Estimated by a model fitted to DFT

Within surrogate r²SCAN+rVV10, Sr(111) on HfO2(111) (baddeleyite structure) (remark: this method failed a lab check: a work of adhesion's change between two substrates) is found to have a work of separation (WoS) of 1 J/m². Within surrogate r²SCAN+rVV10, Ni2Si(001) on CaMgC2O6(21-34) (remark: this method failed a lab check: work of separation) is found to have a work of interfacial separation of 0.7 J/m². Within surrogate r²SCAN+rVV10, PdCu3(100) on LaZn(110) is found to have a work of interfacial separation of 3 J/m². Co2MnSi(110) on monoclinic Ga2O3(100) was studied in surrogate r²SCAN+rVV10 (remark: this method failed a lab check: work of separation), where its work of interfacial separation equals 0.9 J/m². PtAl(100) on NbRh3(100) was studied in surrogate r²SCAN+rVV10, where its work of interfacial separation equals 3.8 J/m². Within surrogate r²SCAN+rVV10, the La(111)–Ta-terminated Ta2AlC(0001) interface (remark: this method has passed no lab check, and failed one on pairs that react) is found to have a work of separation (WoS) of 3.1 J/m². Within surrogate r²SCAN+rVV10, BiOI(001) on MgIn2S4(100) is found to have a work of interfacial separation of 0.2 J/m². Within surrogate r²SCAN+rVV10, Ti(10-10) on NdGa2(10-12) is found to have a work of interfacial separation of 3.2 J/m². Within surrogate r²SCAN+rVV10, bcc W(100) on Nb2B3(010) is found to have a work of interfacial separation of 7.6 J/m². Within surrogate r²SCAN+rVV10, ZrC(100) on bcc W(100) is found to have a work of interfacial separation of 3.6 J/m². Ti6O(0001) on YSb(100) was studied in surrogate r²SCAN+rVV10, where its work of interfacial separation equals 2.3 J/m². Within surrogate r²SCAN+rVV10, R-3m KPrO2(10-14) on I-43d Sc4C3(110) is found to have a work of interfacial separation of 1.3 J/m². Fd-3m LiGa(100) on P63/mmc BaAgP(10-10) was studied in surrogate r²SCAN+rVV10 (remark: this method failed a lab check: work of separation), where its work of interfacial separation equals 1.2 J/m². P63/mmc NiSb(10-11) on Im-3m V(111) was studied in surrogate r²SCAN+rVV10, where its work of interfacial separation equals 4.1 J/m². Sr2Nb2O7(010) on Ba3V2O8(0001) was studied in surrogate r²SCAN+rVV10, where its work of interfacial separation equals 0.7 J/m². Within surrogate r²SCAN+rVV10, BaMg2P2(10-11) on BaHCl(101) is found to have a work of interfacial separation of 0.7 J/m². ScAl3(110) on PtSn(10-11) was studied in surrogate r²SCAN+rVV10, where its work of interfacial separation equals 3 J/m². Within surrogate r²SCAN+rVV10, hexagonal C(0001) on Zr5Al3C(0001) is found to have a work of interfacial separation of 1.1 J/m². Within surrogate r²SCAN+rVV10, I41/amd Sn(101) on P-3m1 BaMg2As2(10-11) (remark: this method failed a lab check: work of separation) is found to have a work of interfacial separation of 0.7 J/m². Within surrogate r²SCAN+rVV10, KNdS2(10-14) on AlSb(100) is found to have a work of interfacial separation of 0.8 J/m². Within surrogate r²SCAN+rVV10, Nd(0001) on V2B3(111) is found to have a work of interfacial separation of 3.2 J/m². Within surrogate r²SCAN+rVV10, FePt(001) on CaF2(111) (remark: this method failed a lab check: work of separation) is found to have a work of interfacial separation of 0.7 J/m². Within surrogate r²SCAN+rVV10, Pd3Sn(100) on InGaO3(0001) (remark: this method failed a lab check: work of separation) is found to have a work of interfacial separation of 1.2 J/m². MnIr(101) on SnSe(100) [Pnma] was studied in surrogate r²SCAN+rVV10 (remark: this method failed a lab check: work of separation), where its work of interfacial separation equals 1.6 J/m². Within surrogate r²SCAN+rVV10, FePd(101) on Ta5B6(010) is found to have a work of interfacial separation of 5 J/m². P63/mmc ZrNi3(10-10) on P42/mnm GeO2(101) was studied in surrogate r²SCAN+rVV10 (remark: this method failed a lab check: work of separation), where its work of interfacial separation equals 2.8 J/m². R-3m LiPb(10-11) on R-3m GeSb2Te4(0001) was studied in surrogate r²SCAN+rVV10 (remark: this method failed a lab check: work of separation), where its work of interfacial separation equals 0.9 J/m². Within surrogate r²SCAN+rVV10, the Sb(0001)–BeAl2O4(101) interface (remark: this method failed a lab check: a work of adhesion's change between two substrates) is found to have a work of separation (WoS) of 0.4 J/m². Within surrogate r²SCAN+rVV10, ScGe(010) on cubic La(110) is found to have a work of interfacial separation of 1.8 J/m². LuPd(111) on LaCuOS(101) was studied in surrogate r²SCAN+rVV10 (remark: this method failed a lab check: work of separation), where its work of interfacial separation equals 1.9 J/m². MgPd(100) on YGa2(10-11) was studied in surrogate r²SCAN+rVV10, where its work of interfacial separation equals 2.9 J/m². Within surrogate r²SCAN+rVV10, Pt(111) on YNi2(111) is found to have a work of interfacial separation of 4.7 J/m².